Surrogate-model predictions

We ran ML-predicted HSE06 on the nearest-neighbour pair of Nb at a site normally held by Hf and the Te-on-O substitution in HfO2 in Pca21 (remark: shallow levels aren't counted) and found that its position of the +5/+3 level above the VBM is 1.05 eV.
When a nearest-neighbor pair of an extra, interstitial C atom and substitutional Si on the B sublattice in h-BN in P63/mmc is calculated with ML-HSE06, the binding energy (positive if they attract) (Fermi level at the valence band's top) is -1.35 eV.
When interstitial vanadium diffusion in hafnium orthosilicate in I4₁/amd (zircon-type, net charge +5) is calculated with ML-estimated r2SCAN, the migration barrier is 1.11 eV.
When a H_i interstitial beside an extra, interstitial F atom in molybdenite (MoS2) in P63/mmc is calculated with surrogate HSE06, the binding energy with pair and constituents neutral is 1.89 eV.
We ran ML-predicted HSE06 on Bi on Si's site next to interstitial K in silicon and found that its binding energy associated with Bi_Si(0) + K_i(+1) + e⁻ → Bi_Si–K_i(0) is 0.11 eV.
When a single Si atom replacing N paired with the Mo_Al substitutional defect at nearest-neighbour distance in wurtzite AlN in P63mc is calculated with ML-estimated HSE06 (remark: shallow levels aren't counted), the +3/+2 level relative to the VBM is 0.8 eV.
We ran surrogate HSE06 on a complex of a Ba atom occupying a Zn site and I replacing a Se atom in zinc-blende ZnSe and found that its neutral complex dissociation energy is 0.12 eV.
We ran ML-HSE06 on a complex of substitutional Mo on the Ti sublattice and the O vacancy in rutile TiO2 in P42/mnm and found that its binding energy (positive if they attract) (between neutral defects) is 0.34 eV.
We ran surrogate HSE06 on W substituting for Zr and a single Ca atom replacing Zr on neighbouring sites in monoclinic ZrO2 and found that its complex binding energy for total charge 0 is 1.1 eV.
We ran estimated HSE06 on a single N atom replacing O and the Ta_Al substitutional defect side by side in alpha-Al2O3 in R-3c and found that its binding energy (positive if they attract) (N_O(+3) + Ta_Al(+2) → N_O–Ta_Al(+5)) is -2 eV.
When Be on the In sublattice next to F substituting for O in bixbyite In2O3 is calculated with ML-estimated HSE06 (remark: shallow levels aren't counted), the energy of the +1/0 transition above the valence band top is 0.75 eV.
We ran ML-HSE06 on one Co atom in an interstitial position and substitutional Be on the Cu site side by side in Cu2O in Pn-3m and found that its binding energy for E_F pinned at mid-gap is 0.22 eV.
When the first-neighbour pair formed by a single Al vacancy and an extra Fe atom between lattice sites in rhombohedral LaAlO3 in R-3c is calculated with ML-predicted HSE06, the binding energy (positive if they attract) (Fermi level at mid-gap) is 2.3 eV.
When the -2 state of vacancy-mediated Ni_C (V_C partner) in C (diamond-cubic) is calculated with ML-predicted HSE06, the migration barrier is 7.21 eV.
We ran ML-estimated r2SCAN on I on the Al site paired with a Al vacancy in Al (fcc) and found that its migration enthalpy is 1.18 eV.
We ran ML-HSE06 on a complex of a single I atom replacing As and the I_As substitutional defect at nearest-neighbour separation in B3 AlAs and found that its binding energy for E_F pinned at mid-gap is -1.25 eV.